Approximate values from a learned model for real and hypothetical materials (not first-principles results).

At the ML-r2SCAN+rVV10 level, Cs3Rb3BaCdGe4Br18 in P1 shows an estimated Eg (direct) of 2.0 eV.
At the ML-HSE06 level, Rb2ZrAs2 in P42/mcm shows an estimated Eg (direct) of 1.1 eV.